Estimates from a network trained on simulations.

## ML MoTe2 on an IrTe2 electrode
ML-r2SCAN+rVV10 results
unrelaxed work of adhesion: 0.35 J/m²

## a-Zr–Hf–Si–Mg–O (15.2 at.% Zr, 12.1 at.% Hf, 3.8 at.% Si, 3.4 at.% Mg and 65.5 at.% O)
ML-r2SCAN+rVV10 results
remark: a learned potential made the glass
Young's modulus: 132 GPa

## SrCaMn2O6 (Cm)
ML-DFT-HSE06 results
predicted bandgap: 2.18 eV

## (001)-oriented RhCa2N2 surface (I4/mmm, no. 139)
ML-DFT-r2SCAN results
E_surf: 0.86 J/m²

## Sn2CoZnVCs2 (P-1, no. 2)
ML-DFT-r2SCAN results
hole effective mass: 1.90 m₀

## amorphous Si57Al22Y21 oxynitride with 23% N
ML-DFT-r2SCAN results
remark: a learned potential made the glass
E_form: -2.67 eV atom⁻¹

## GaAs(001) covered by CuAl2
ML-r2SCAN with HSE06 band edges results
remark: this method failed a lab check
n-type SBH: 0.58 eV

## ML WSi2N4 on a TiN(110) electrode
ML-r2SCAN+rVV10 with HSE06 band edges results
remark: this method failed a lab check
n-type SBH: 0.11 eV

## PbHfO3/KxAg1−xTaO3 (x = 0.5) heterojunction on a (001) LaLuO3 substrate
an ML model of a dielectric-dependent hybrid+SOC results
remark: this method failed a lab check
valence-band offset (PbHfO3 minus K0.5Ag0.5TaO3): 0.44 eV

## (11-20)-oriented GaGeP surface (P3m1, no. 156), from the bulk band edges
ML-DFT-HSE06 results
E_vac − E_VBM: 5.01 eV

## largely disordered BaRe deposited on a-HfO2, interfacial oxygen 4.5 nm⁻²
ML-DFT-r2SCAN results
remark: a learned potential made the glass
unrelaxed W_sep: 2.66 J/m²

## Sc3MgCo2 (P4/mmm)
ML-DFT-r2SCAN results
bulk modulus B: 72 GPa